Estimated by a model fitted to DFT

crystal & theory & remark & interfacial work of separation [J/m2] \\
\hline
orthorhombic CaCl$_2$(010) on B1 MgO(100) & surrogate r²SCAN+rVV10 & - & 0.23 \\
Pmmn RuB2(110) on F-43m GaP(110) & surrogate r²SCAN+rVV10 & this method failed a lab check: work of separation & 2.19 \\